# Properties predicted by machine learning

| compound | symmetry | system | functional | remark | result |
|---|---|---|---|---|---|
| TaCr2Ge | P42/mnm | - | ML-HSE | - | estimated band gap 0.00 eV |
| La2Se3 | R-3m | lanthanum vacancy hopping, ion charge: 3, path: the easiest | ML-r²SCAN+rVV10 on a learned potential's paths | - | migration barrier 1.33 eV |
| Zr6CrSi2 | P-62m | neutral Si vacancy, Si-rich | ML-r²SCAN | - | formation energy 3.61 eV |
| InP/In0.1875Al0.8125As on ZnS0.25Te0.75(001) | - | - | ML-HSE06 with spin–orbit coupling | this method failed a lab check | electron barrier from the first layer into the second 0.49 eV |